At the ML-DFT (r2SCAN) level, the a-SiO2–IrZr interface (remark: a learned potential made the glass) shows a rigid work of separation of 2.07 J/m2. At the ML-DFT (r2SCAN) level, the a-HfO2–crystalline Nb3Ta interface (remark: a learned potential made the glass) shows a rigid work of separation of 3.03 J/m2. At the ML-DFT (r2SCAN) level, the a-ZrO2–crystalline NbPd interface (remark: a learned potential made the glass) shows a rigid work of separation of 3.11 J/m2. According to ML-DFT (r2SCAN), the a-ZrO2–Sr3Tl interface (remark: a learned potential made the glass) has a rigid work of separation of 2.86 J/m2. According to ML-DFT (r2SCAN), the a-Al2O3–Tc3Mo interface (remark: a learned potential made the glass) has a rigid work of separation of 2.24 J/m2. At the ML-DFT (r2SCAN) level, the a-HfO2–LaTa interface (remark: a learned potential made the glass) shows a rigid work of separation of 2.83 J/m2. At the ML-DFT (r2SCAN) level, Ir3Si on amorphous SiO2 (remark: a learned potential made the glass) shows a rigid work of separation of 0.56 J/m2. At the ML-DFT (r2SCAN) level, crystalline La3ZrN4 on amorphous HfO2 with 4.5 O/nm² between them (remark: a learned potential made the glass) shows a rigid work of separation of 3.88 J/m2. At the ML-DFT (r2SCAN) level, the a-HfSiO4–La3Fe interface (remark: a learned potential made the glass) shows a rigid work of separation of 2.52 J/m2. At the ML-DFT (r2SCAN) level, the a-ZrO2–Co3In interface (remark: a learned potential made the glass) shows a rigid work of separation of 0.57 J/m2. According to ML-DFT (r2SCAN), the a-HfO2–NiY interface (remark: a learned potential made the glass) has a rigid work of separation of 3.19 J/m2. According to ML-DFT (r2SCAN), the a-ZrO2–crystalline ScTaC2 interface (remark: a learned potential made the glass) has a rigid work of separation of 2.23 J/m2. At the ML-DFT (r2SCAN) level, the a-SiO2–crystalline MoTaC2 interface (remark: a learned potential made the glass) shows a rigid work of separation of 0.76 J/m2. At the ML-DFT (r2SCAN) level, the a-Al2O3–largely disordered TiZn interface, with 4.5 O/nm² at the interface (remark: a learned potential made the glass) shows a rigid work of separation of 2.81 J/m2. At the ML-DFT (r2SCAN) level, Ti3Zr on amorphous ZrO2 (remark: a learned potential made the glass) shows a rigid work of separation of 4.61 J/m2. At the ML-DFT (r2SCAN) level, the a-ZrO2–crystalline NbIrC2 interface (remark: a learned potential made the glass) shows a rigid work of separation of 1.72 J/m2.